MnRh3Sb4 (space group P-31m, no. 162), Rh–Sb antisite pair, charge: 0 by ML-r²SCAN => energy required to interchange two atoms on nearby lattice sites 3.03 eV
Nb3Si (space group Pm-3n, no. 223), Nb–Si antisite pair, charge: 0 by ML-r²SCAN => energy required to interchange two atoms on nearby lattice sites 0.89 eV
SrZn4 (space group I4/mmm, no. 139), Zn–Sr antisite pair, charge: 0 by ML-r²SCAN => energy required to interchange two atoms on nearby lattice sites 3.17 eV
BaF9Fe2Na (space group P21/c, no. 14), Ba–Fe antisite pair, charge: 0 by ML-r2SCAN+U => energy required to interchange two atoms on nearby lattice sites 3.37 eV
zinc metatitanate (space group R3c, no. 161), Ti–Zn antisite pair, charge: 0 by ML-r²SCAN => energy required to interchange two atoms on nearby lattice sites 0.46 eV
Co2Mg3Sc2 (space group Cmmm, no. 65), Mg–Sc antisite pair, charge: 0 by ML-r²SCAN => energy required to interchange two atoms on nearby lattice sites 0.83 eV
Te4W3 (space group R-3, no. 148), W–Te antisite pair, charge: 0 by ML-r²SCAN => energy required to interchange two atoms on nearby lattice sites 5.26 eV
Gd2Hf22O53Pb3 (space group Cc, no. 9), Hf–Pb antisite pair, charge: 0 by ML-r²SCAN => energy required to interchange two atoms on nearby lattice sites -0.15 eV
Co3CsGe4 (space group Cmmm, no. 65), Ge–Co antisite pair, charge: 0 by ML-r²SCAN => energy required to interchange two atoms on nearby lattice sites 1.97 eV
AgAs2La2MnN2 (space group P-4m2, no. 115), Ag–Mn antisite pair, charge: 0 by ML-r²SCAN => energy required to interchange two atoms on nearby lattice sites 0.15 eV
Cr3Ni9P4Rh13 (space group R3m), P and Rh on each other's sites, charge: 0 by ML-r²SCAN => energy required to interchange two atoms on nearby lattice sites 1.42 eV
Mo6O12S3SeW2 (space group P1, no. 1), Mo–W antisite pair, charge: 0 by ML-r2SCAN+rVV10 => energy required to interchange two atoms on nearby lattice sites -0.09 eV
LaEr2Ge2 (space group I4/mmm), Ge and Er on each other's sites, charge: 0 by ML-r²SCAN => energy required to interchange two atoms on nearby lattice sites 4.01 eV
Os3P (space group I-4), Os and P on each other's sites, charge: 0 by ML-r²SCAN => energy required to interchange two atoms on nearby lattice sites 2.14 eV
Li2S4W (space group I-42m, no. 121), Li–W antisite pair, charge: 0 by ML-r2SCAN+rVV10 => energy required to interchange two atoms on nearby lattice sites 3.77 eV
Ag3Se3Y (space group P-31m, no. 162), Se–Y antisite pair, charge: 0 by ML-r²SCAN => energy required to interchange two atoms on nearby lattice sites 4.03 eV
B4Os4Sc (space group I41/acd, no. 142), Os–Sc antisite pair, charge: 0 by ML-r²SCAN => energy required to interchange two atoms on nearby lattice sites 3.10 eV
Cu2NdO4 (space group P-1, no. 2), Cu–Nd antisite pair, charge: 0 by ML-r²SCAN => energy required to interchange two atoms on nearby lattice sites 3.31 eV
Sc2SnS (space group Cmcm), Sc and Sn on each other's sites, charge: 0 by ML-r²SCAN => energy required to interchange two atoms on nearby lattice sites 3.67 eV
indium(III) phosphide (space group F-43m, no. 216), In–P antisite pair, charge: 0 by ML-r²SCAN => energy required to interchange two atoms on nearby lattice sites 3.70 eV
BaMg2Sb2 (space group Pnma, no. 62), Sb–Mg antisite pair, charge: 0 by ML-r2SCAN+rVV10 => energy required to interchange two atoms on nearby lattice sites 3.46 eV
ordered MgSe0.5Te0.5 (space group P3m1, no. 156), Te–Se antisite pair, charge: 0 by ML-r²SCAN => energy required to interchange two atoms on nearby lattice sites -0.03 eV
AgO3Ti (space group R-3, no. 148), Ag–Ti antisite pair, charge: 0 by ML-r²SCAN => energy required to interchange two atoms on nearby lattice sites 1.52 eV
CoPd3Zn4 (space group P4/mmm, no. 123), Pd–Zn antisite pair, charge: 0 by ML-r²SCAN => energy required to interchange two atoms on nearby lattice sites 0.69 eV
B2PrRu3 (space group P6/mmm, no. 191), Ru–Pr antisite pair, charge: 0 by ML-r²SCAN => energy required to interchange two atoms on nearby lattice sites 4.25 eV
NbPt3 (space group Pmmn, no. 59), Nb–Pt antisite pair, charge: 0 by ML-r²SCAN => energy required to interchange two atoms on nearby lattice sites 2.23 eV
Co4Ti3 (space group I4/mmm, no. 139), Co–Ti antisite pair, charge: 0 by ML-r²SCAN => energy required to interchange two atoms on nearby lattice sites 1.27 eV
ordered Sr0.5Ca0.5Bi3 (space group P4/mmm, no. 123), Sr–Bi antisite pair, charge: 0 by ML-r2SCAN+rVV10 => energy required to interchange two atoms on nearby lattice sites 0.85 eV
AgAlCd2Te4 (space group I-4, no. 82), Ag–Cd antisite pair, charge: 0 by ML-r2SCAN+rVV10 => energy required to interchange two atoms on nearby lattice sites 0.24 eV
LiHoCdP2 (space group I-4m2), Cd and P on each other's sites, charge: 0 by ML-r²SCAN => energy required to interchange two atoms on nearby lattice sites 3.02 eV
AuPd7 (space group Fm-3m, no. 225), Au–Pd antisite pair, charge: 0 by ML-r²SCAN => energy required to interchange two atoms on nearby lattice sites 0.04 eV
CaPdRh (space group Pnma), Pd and Rh on each other's sites, charge: 0 by ML-r²SCAN => energy required to interchange two atoms on nearby lattice sites 0.08 eV